Machine-learning estimates, not calculations

We ran surrogate r2SCAN+rVV10 on TiAl(101) on NiSi(210) (MnP structure) (remark: this method has passed no lab check, and failed one on pairs that react) and found that its work of separation (WoS) is 3.34 J/m2.

When TiRu (100) [Pm-3m] on TiIr₃ (100) [Pm-3m] is calculated with surrogate r2SCAN+rVV10, the work of interfacial separation is 6.06 J/m2.

We ran surrogate r2SCAN+rVV10 on C2/c Ba2ZnO3(001) on Ibam SiSe2(110) and found that its work of interfacial separation is 0.4 J/m2.

We ran surrogate r2SCAN+rVV10 on NiAs (10-10) [P6₃/mmc] on Ga₂O₃ (01-12) [R-3c] (remark: this method failed a lab check: work of separation) and found that its work of interfacial separation is 0.67 J/m2.

We ran surrogate r2SCAN+rVV10 on NbSb₂ (20-1) [C2/m] on TaB₂ (10-11) [P6/mmm] and found that its work of interfacial separation is 1.61 J/m2.

When CuI (10-10) [P6₃mc] on SiC (110) [F-43m] is calculated with surrogate r2SCAN+rVV10, the work of interfacial separation is 1.16 J/m2.

We ran surrogate r2SCAN+rVV10 on a NiAl (110) coating on TiSi-terminated Mn5Si3-structured Ti₅Si₃ (10−11) (remark: this method has passed no lab check, and failed one on pairs that react) and found that its work of separation (WoS) is 2.84 J/m2.

We ran surrogate r2SCAN+rVV10 on Pd₂B (101) [Pnnm] on ZnGeP₂ (100) [I-42d] (remark: this method failed a lab check: work of separation) and found that its work of interfacial separation is 2.13 J/m2.